Within ML-HSE06 hybrid DFT, SbBO6Te (space group P21) is found to have an electronic permittivity of 3.63. Within ML-r2SCAN meta-GGA, C11H18F3NO3 (space group R3) is found to have an electronic permittivity of 2.21. Within ML-r2SCAN meta-GGA, Be2SeS (space group I-42d) is found to have an electronic permittivity by r2SCAN of 5.30. Ca2Ge2As3P (space group C2) was studied in ML-r2SCANh, where its electronic permittivity equals 9.3. Within ML-HSE06 hybrid DFT, rubidium ferrite (RbFeO2) (space group Pbca) is found to have an electronic permittivity of 3.38. Within ML-HSE06, on the structure from r2SCAN, MoAgCdCrO8 (space group P21/c) is found to have an electronic permittivity in HSE06 of 4.70. BaCrO4 (space group Pnma) was studied in ML-HSE06 hybrid DFT, where its electronic permittivity equals 3.30. Within ML-r2SCAN+rVV10 and HSE06, Mn2Y2RbCsSe6 (space group R-3m) is found to have an electronic permittivity of 5.07. Within ML-r2SCAN and r2SCAN+rVV10, C12H4Br4O2 (space group P21/c) is found to have an electronic permittivity of 3.47. Within ML-HSE06 hybrid DFT, Bi3ScY6O15 (space group Pbca) is found to have an electronic permittivity of 4.19. Al2LiPS2 (space group Pnnm) was studied in ML-r2SCANh, where its electronic permittivity equals 4.67. SnTi2O6 (space group P-31m) was studied in ML-r2SCAN meta-GGA, where its electronic permittivity equals 5.68. Li2Ge4S9 (space group Imm2) was studied in ML-r2SCAN meta-GGA, where its electronic permittivity equals 5.00. Within ML-HSE06 hybrid DFT, FeY6Si2S14 (space group P3) is found to have an electronic permittivity of 6.08. Within ML-r2SCAN meta-GGA, AcLaO2Te (space group P3m1) is found to have an electronic permittivity by r2SCAN of 5.70. Within ML-r2SCAN and r2SCAN+rVV10, CaSeO4·2H2O (space group C2/c) is found to have an electronic permittivity of 2.53. ZnRb2SiTe4 (space group R-3m) was studied in ML-r2SCAN meta-GGA, where its electronic permittivity by r2SCAN equals 5.39. Within ML-r2SCAN meta-GGA, Gd2GeB2O8 (space group P212121) is found to have an electronic permittivity of 3.58. SnNi2GeN4 (space group I-4) was studied in ML-r2SCAN meta-GGA, where its electronic permittivity equals 9.2. CaZn3Te4 (space group Pmn21) was studied in ML-r2SCAN meta-GGA, where its electronic permittivity by r2SCAN equals 6.57. Within ML-r2SCANh, LaVBi2O7 (space group Cmcm) is found to have an electronic permittivity of 4.49. Fr2MgCdF6 (space group P4/mmm) was studied in ML-r2SCAN meta-GGA, where its electronic permittivity by r2SCAN equals 2.52. Within ML-r2SCAN+U and HSE06, Ni3Co4P6O24 (space group P-1) is found to have an electronic permittivity of 3.90. Ca3Cs10S2Br12 (space group P21/m) was studied in ML-r2SCAN meta-GGA, where its electronic permittivity by r2SCAN equals 2.71. ZnScO4Gd (space group Pnma) was studied in ML-HSE06 hybrid DFT, where its electronic permittivity equals 3.87. Fe4N6O11F9 (space group P-1) was studied in ML-r2SCAN+U and HSE06, where its electronic permittivity equals 2.76. LiAsTeS6 (space group Cc) was studied in ML-r2SCAN meta-GGA, where its electronic permittivity by r2SCAN equals 6.96. neodymium orthotantalate (NdTaO4) (space group Pnna) was studied in ML-r2SCAN meta-GGA, where its electronic permittivity by r2SCAN equals 4.55. La3ZrCrS6O (space group P-1) was studied in ML-HSE06, on the structure from r2SCANh, where its electronic permittivity in HSE06 equals 7.64. Within ML-r2SCAN meta-GGA, Bi2LiNaSe2S2 (space group R3) is found to have an electronic permittivity by r2SCAN of 9.5. Within ML-HSE06 hybrid DFT, Ti2SrO5 (space group Pnma) is found to have an electronic permittivity of 3.91. Pb4Hf3TiO12 (space group Pm) was studied in ML-r2SCANh, where its electronic permittivity equals 5.34.